Values estimated by a neural network for real and hypothetical materials

| formula | space group | system | functional | remark | result |
|---|---|---|---|---|---|
| La8Rh5C12 | C2/m | - | ML-DFT-PBEsol | - | resistivity at 300 K 121 μΩ cm |
| a-AlO₁.₇₁Be₀.₁₉ on a 4H-SiC substrate | - | - | ML-r²SCAN with hybrid band edges | a learned potential made the glass; this method failed a lab check | electron barrier 1.06 eV |
| Cr₃B (chromium boride) | Pm3̄n | (1 1 1)-oriented surface | ML-DFT-r2SCAN | - | work function 4.25 eV |
| GaSb/In0.5625Al0.0625Ga0.375As on InP(001) | - | - | ML-HSE06 + SOC | this method failed a lab check | electron barrier from the first layer into the second -0.84 eV |
| Ca₂MnPuO₆ (calcium manganese plutonium oxide) | R3̄ | at 300 K | ML-r²SCAN+U | - | isotopically pure lattice thermal conductivity 3.4 W/(m K) |
| β-(AlₓGa₁₋ₓ)₂O₃ (x = 0.75)/β-(AlₓGa₁₋ₓ)₂O₃ (x = 0.375), (010) orientation, at the in-plane lattice constant of β-Al₀.₂₅In₀.₂₅Ga₁.₅O₃ | - | - | an ML model of a dielectric-dependent hybrid + SOC | this method failed a lab check | hole barrier from the first layer into the second -0.16 eV |
| silicon-antimony-sulfur glass (7 at.% Si, 6 at.% Sb and 87 at.% S) | - | - | ML-r²SCAN+D3 | a learned potential made the glass | formation energy -0.10 eV/atom |
| melt-quenched amorphous La₁₆.₈Mg₁₃.₈Si₁₂.₅O₄₃.₃N₁₃.₇ | - | - | ML-DFT-r2SCAN | a learned potential made the glass | predicted gap with tail states 2.94 eV |
| Mg2SiSnP2N2 | Cm | temperature: 300 | ML-DFT-r2SCAN | - | mean lattice thermal conductivity with one isotope of each element at 300 K by the Boltzmann equation in r2SCAN 28.0 W/(m K) |
| Fm3̄m MgSe(100) grown on Fd3̄m Ca₂Ta₂O₇(110) | - | - | ML-r²SCAN+rVV10 | this method failed a lab check | work of separation 0.63 J/m² |
| La₃SbSe₂ | P3̄m1 | - | ML-DFT-HSE06 | - | predicted band gap 0.00 eV |
| Fm3̄m CeO₂(111) contacted by Fm3̄m Au(110) | - | - | ML-r²SCAN+rVV10 with HSE06 band edges | this method failed a lab check | electron barrier 0.75 eV |
| WS₂ bilayer | - | - | ML-r²SCAN+rVV10 | this method failed a lab check | work of separation 0.344 J/m² |
| La3Pt2 | C2/m | (20-3) surface | ML-DFT-r2SCAN | - | work function 2.74 eV |
| melt-quenched amorphous AsSeS (atomic ratio As:Se:S = 71:7:22) | - | - | ML-r²SCAN+D3 | a learned potential made the glass | formation energy 0.05 eV/atom |
| LaFe₂Sb₂As₃ | I4/mmm | - | ML-DFT-r2SCAN | without LO-TO splitting | top optical phonon 257 cm⁻¹ |
| Fm-3m Co(100) on Pca21 HfO2(100) | - | - | ML-r²SCAN+rVV10 with HSE06 band edges | this method failed a lab check | electron barrier 1.85 eV |
| melt-quenched amorphous GeTeSe (atomic ratio Ge:Te:Se = 71:14:15) | - | - | ML-r²SCAN with HSE06's shift | a learned potential made the glass; this method failed a lab check | predicted Tauc gap 0.39 eV |
| ZnSiP₂ (zinc silicon phosphide) | I4̄2d | substitutional aluminum on the zinc site, in the growth that favours it most | ML-r²SCAN with HSE06 band edges | further charges may be stable | formation energy with Fermi level in mid gap -0.01 eV |
| I-4 ZnAl2Se4(100) on I-42d MgSiAs2(001) | - | - | ML-r²SCAN+rVV10 with HSE06 band edges | - | valence offset (film less substrate) -0.76 eV |
| LiYMnSnO₅ | P1 | - | ML-r²SCAN+U | - | predicted band gap 1.81 eV |
| KRb₁₂Na₃O₈ (potassium rubidium sodium oxide) | P2₁ | oxygen self-interstitial, in the growth that favours it most | ML-r²SCAN+rVV10 with HSE06 band edges | further charges may be stable | formation energy with Fermi level in mid gap 0.61 eV |
| Mg(0001) deposited on NiSi₂(110) (fluorite type) | - | - | ML-r²SCAN+rVV10 | this method failed a lab check | work of separation 1.87 J/m² |
| La₆CrGe₃Bi₂S₁₉ | P3̄c1 | - | ML-r²SCAN+rVV10 | - | predicted band gap 0.43 eV |
| La₂GaIrO₆ (lanthanum gallium iridium oxide) | Pm | (0 0 1)-oriented surface | ML-DFT-r2SCAN | - | surface energy 1.39 J/m² |
| La₂SiO₅ (lanthanum oxyorthosilicate) | P2₁/c | hydrogen interstitial, in the growth that favours it most | ML-r²SCAN with HSE06 band edges | further charges may be stable | formation energy with Fermi level in mid gap 1.06 eV |
| R3̄m B(011̄2) grown on Pnma TiSi(210) | - | - | ML-r²SCAN+rVV10 | this method failed a lab check | work of separation 3.17 J/m² |
| Al₉V₃Co₃Pd₄Rh₆ | P1 | - | ML-DFT-r2SCAN | - | energy of formation -0.70 eV per atom |
| β-(AlₓGa₁₋ₓ)₂O₃ (x = 0.75)/β-Al₁.₂₅In₀.₅Ga₀.₂₅O₃, (010) orientation, at the in-plane lattice constant of β-Ga₂O₃ | - | - | an ML model of a dielectric-dependent hybrid + SOC | this method failed a lab check | hole barrier from the first layer into the second 0.03 eV |
| amorphous Si1O1.22N0.52 on monolayer MoTe2 | - | - | ML-r²SCAN with hybrid band edges | a learned potential made the glass; this method failed a lab check | electron barrier 2.07 eV |
| Y3Hf6Ni12Te8As4 | Pm | - | ML-DFT-r2SCAN | - | energy of formation -0.81 eV per atom |
| ZnₓCd₁₋ₓSe (x = 0.4375)/GaAs₁₋ₓSbₓ (x = 0.0625), (001) orientation, at the in-plane lattice constant of Zn₀.₆₂₅Cd₀.₃₇₅Se | - | - | ML-HSE06 + SOC | this method failed a lab check | hole barrier from the first layer into the second -0.96 eV |